Estimated by a model fitted to DFT

We ran ML-predicted HSE06 on Si on Hf's site next to interstitial K in polar orthorhombic HfO2 and found that its binding energy (positive if they attract) (Si_Hf(-2) + K_i(+1) → Si_Hf–K_i(-1)) is 1.19 eV.
We ran ML-predicted HSE06 on the nearest-neighbour configuration of a single Al atom replacing Mo and the C-on-S substitution in molybdenite (MoS2) in P63/mmc and found that its Fermi-level-dependent binding energy at the valence band's top is 0.61 eV.
When a complex of a single F interstitial and Mn at an interstitial site at nearest-neighbour separation in zinc-blende GaAs is calculated with surrogate HSE06, the binding energy (positive if they attract) (Fermi level at the conduction band's bottom) is 0.33 eV.
When calcium substituting for lanthanum paired with gallium at a lanthanum site in rhombohedral LaAlO3 in R-3c is calculated with ML-HSE06, the charge-neutral pair binding energy is 0.27 eV.
When the first-neighbour pair formed by Nb substituting for Si and the Zr_Si substitutional defect in orthorhombic Si2N2O is calculated with ML-estimated HSE06, the fixed-charge binding energy for Nb_Si(0) + Zr_Si(0) → Nb_Si–Zr_Si(0) is 0.32 eV.
We ran surrogate HSE06 on the Zr_Ga substitutional defect adjacent to Mo substituting for Ga in beta-Ga2O3 and found that its binding energy (positive if they attract) (Fermi level at the conduction band's bottom) is 0.08 eV.
We ran estimated HSE06 on substitutional P on the As sublattice paired with an O atom at an interstitial site in zinc-blende BAs and found that its pair binding energy (P_As(0) + O_i(0) → P_As–O_i(0)) is 0.43 eV.
We ran estimated HSE06 on the 1NN complex of a single As atom replacing O with one Y atom in place of a host Al atom in α-Al2O3 and found that its association energy for As_O(0) + Y_Al(0) → As_O–Y_Al(0) is 0.27 eV.
We ran estimated HSE06 on a single Cl interstitial and Sn on the Zr sublattice on neighbouring sites in monoclinic ZrO2 and found that its E_B (neutral) is 0.23 eV.
When the nearest-neighbour pair of La occupying one Sr site and an interstitial Ni atom in tetragonal SrTiO3 in I4/mcm is calculated with surrogate HSE06, the energy gain upon La_Sr(+1) + Ni_i(+2) → La_Sr–Ni_i(+3) is -0.1 eV.
When the nearest-neighbour pair of Cu at an interstitial site and Sc on the Ce sublattice in fluorite CeO2 is calculated with ML-predicted HSE06, the binding energy (attraction positive) for Sc_Ce(-1) + Cu_i(+2) → Sc_Ce–Cu_i(+1) is 1.1 eV.
We ran ML-predicted HSE06 on Be on In's site next to a vacancy of In in cubic In2O3 and found that its binding energy evaluated at the conduction band's bottom is -0.75 eV.
We ran ML-HSE06 hybrid DFT on a substitutional carbon impurity at the oxygen site neighboring the vanadium interstitial in α-quartz silica and found that its pair binding energy for (C$_{O}$–vanadium$_{i}$)$^{•}$ formed from C$_{O}^{×}$ + vanadium$_{i}^{•}$ (positive if bound) is 3.24 eV.
We ran estimated HSE06 on Fe substituting for W paired with an extra, interstitial Cu atom in bulk 2H-WSe2 and found that its Fermi-level-dependent binding energy at mid-gap is 0.36 eV.
We ran ML-predicted HSE06 on the Li_i defect immediately neighbouring the Cr_i defect in cubic CaF2 and found that its fixed-charge binding energy for Cr_i(+3) + Li_i(+1) → Cr_i–Li_i(+4) is -1.09 eV.
When Al on Ga's site next to Zr on Ga's site in wurtzite GaN in P63mc is calculated with surrogate HSE06, the binding energy associated with Al_Ga(0) + Zr_Ga(+1) → Al_Ga–Zr_Ga(+1) is 0.01 eV.
We ran surrogate HSE06 on a single Zn atom replacing Al next to La substituting for Al in w-AlN and found that its binding energy for La_Al(+1) + Zn_Al(0) → La_Al–Zn_Al(+1) is 0.49 eV.
When Al on W's site next to Cl on S's site in 2H-WS2 in P63/mmc is calculated with ML-predicted HSE06, the binding energy of the pair in charge state 0 is 1.12 eV.
We ran ML-estimated HSE06 on As on Hf's site next to Y on Zr's site in HfZrO4 in Pc (an ordered alloy) and found that its energy released by the reaction As_Hf(+1) + Y_Zr(0) → As_Hf–Y_Zr(+1) is 0.41 eV.
We ran surrogate HSE06 on an extra O atom between lattice sites and an interstitial N atom on neighbouring sites in diamond and found that its binding energy (positive if they attract) (between neutral defects) is 2.36 eV.
When an extra, interstitial Fe atom next to a Si_i interstitial in silicon is calculated with ML-estimated HSE06, the binding energy (attraction positive) for Fe_i(0) + Si_i(-1) → Fe_i–Si_i(-1) is 1.55 eV.
We ran ML-HSE06 on the Sn_Si-Be_i pair in beta-Si3N4 and found that its binding energy evaluated at the valence band's top is 0.2 eV.
We ran surrogate HSE06 on Al on B's site next to Hf on B's site in h-BN in P63/mmc and found that its pair binding energy at total charge 0 is 0.66 eV.
When the C_O-Sr_La complex in hexagonal La2O3 in P-3m1 is calculated with ML-predicted HSE06, the binding energy (positive if they attract) (C_O(+1) + Sr_La(-1) → C_O–Sr_La(0)) is 0.37 eV.